{"formula": "tetragonal BaHgBr2F2", "sg": "P4mm", "xc": "ML-r²SCAN shifted to the HSE06 gap", "direct absorption coefficient at 589 nm [per μm]": 0.0}
{"formula": "ZrGaPd4", "sg": "Cmmm", "xc": "ML-r²SCAN", "hyperbolic spectral bandwidth Δ(ħω) [eV]": 0.000}
{"formula": "NiAl2Si2", "sg": "C2/m", "xc": "ML-r²SCAN", "remark": "probably metallic, and in good metals electrons carry most of the heat", "minimum lattice contribution to the thermal conductivity [W/(m K)]": 1.33}
{"formula": "monoclinic Li7Ca4Te4O14", "sg": "Cm", "case": "at 300 K", "xc": "ML-r²SCAN", "coherences' conductivity κC as a percentage of total lattice thermal conductivity": 17.4}
{"formula": "NiRuV2", "sg": "P4/mmm", "xc": "ML-r²SCAN", "hyperbolic spectral bandwidth Δ(ħω) [eV]": 0.000}
{"formula": "OSb2Te", "sg": "R-3m", "xc": "ML-r²SCAN+rVV10", "Debye characteristic temperature [K]": 177}
{"formula": "orthorhombic Sc-Ir-Cu compound Sc6Ir5Cu", "sg": "Immm", "xc": "ML-r²SCAN", "estimated band gap in the presence of spin-orbit coupling [eV]": 0.00}
{"formula": "rhombohedral barium cerium cadmium sulfide Ba3CeCdS6", "sg": "R-3c", "xc": "ML-r²SCAN+rVV10 shifted to the HSE06 gap", "ordinary index no at 589 nm (E ⊥ c)": 2.59}